Estimates from a network trained on simulations for known or invented materials:

| formula | symmetry | system | functional | result |
|---|---|---|---|---|
| Cr₂VS₆ | R3̄ | (112̄3)-oriented surface | ML-vdW-DF-cx | work function φ 5.93 eV |
| KBaYSi₂O₇ | P2₁/c | (101)-oriented surface, from the bulk band edges | ML-HSE | valence band maximum below the vacuum level 6.08 eV |
| Fe₂Co₃Ge | Cmmm | (311)-oriented surface | ML-r²SCAN | work function φ 4.74 eV |
| La₆Ag₅ | Immm | (001)-oriented surface | ML-r²SCAN | specific surface energy 0.78 J m-2 |